As3Cr2Yb (I4/mmm, no. 139) was studied in ML-r2SCAN+rVV10, where its estimated E_g equals 0.00 eV.
Within ML-DFT (r2SCAN), one gallium and one gadolinium atom with their lattice sites swapped in Ga10Gd3Lu3O24 (Ia-3d, no. 230) (charge: 0) is found to have an antisite pair formation energy (nearby sites) of 2.85 eV.
Gallium at the nitrogen position (Ga_N) in low-pressure BMg3N3 was studied in ML-r2SCAN with HSE06 band edges (remark: further charges may be stable), where its trap level E_t − E_v (+/0) equals 1.27 eV.
Within ML-r2SCAN with HSE06 band edges, phosphorus at the nitrogen position (P_N) in chalcopyrite AlGaN2 (remark: further charges may be stable) is found to have a trap level E_t − E_v (0/-) of 4.55 eV.
Within ML-r2SCAN+U, with HSE06's ε∞, AlGdO3 (R3c, no. 161) is found to have a static ε_r of 22.8.
Within ML-r2SCANh, GaO3Si (P-31m, no. 162) is found to have an E_form of -2.48 eV atom⁻¹.
K2Al4O7 (P-31m) was studied in ML-DFT (r2SCAN), where its hole eff. mass equals 2.08 m_0.
MoNi4 deposited on O-terminated diamond(111) was studied in ML-DFT (r2SCAN), where its interface energy E_int equals -2.25 J m-2.
Within ML-hybrid DFT (HSE06), the (001) surface plane of Lu2O2Po (I4/mmm, no. 139) (from the bulk band edges) is found to have a valence band maximum below the vacuum level of 6.00 eV.
LaIr5 on diamond(110) was studied in ML-r2SCAN with HSE06 band edges (remark: this method failed a lab check), where its E_c − E_F at the interface equals 4.09 eV.
bilayer TaPd2SSe was studied in ML-r2SCAN+rVV10 (remark: this method failed a lab check), where its interfacial work of separation equals 0.391 J m-2.
Within ML-DFT (r2SCAN), a-Ge55S27Si18 (remark: a learned potential made the glass) is found to have a zero-frequency dielectric constant of 16.7.
Within ML-DFT (r2SCAN), the (110) surface plane of N4Rb3Ti3 (I4_1/amd, no. 141) is found to have a work function Φ of 2.15 eV.
Within ML-r2SCAN with HSE06 band edges, Nb3Rh deposited on AlGaN2(0001) (remark: this method failed a lab check) is found to have an E_c − E_F at the interface of 1.14 eV.
Within ML-DFT (r2SCAN), Ba3Cs2NaSb3 (Pnma, no. 62) is found to have an estimated E_g of 1.27 eV.
a-GeO2-SiO2-ZnO (40 mol% SiO2 and 5 mol% ZnO, balance GeO2) was studied in ML-r2SCAN+rVV10 (remark: a learned potential made the glass), where its Young's modulus (Y) equals 52.2 GPa.